Estimates for ideal, clean interfaces

With ML-r2SCAN+rVV10, we obtain for the PtGe(101)/LaScO$_3$(100) interface (remark: this method failed a lab check: work of separation) an interfacial work of separation of 1.2 J/m^2.